Predictions of a model fitted to DFT for known or invented materials (not calculations):

crystal & space group & functional & result \\
\hline
hexagonal GaBeB3O7 (11-20) surface & P6_3mc, No. 186 & ML-r2SCAN meta-GGA & surface energy 1.25 J/m² \\
single-layer WSSe (S side down)/HfN(100) & - & ML-r2SCAN+rVV10 & unrelaxed work of separation 1.42 J/m² \\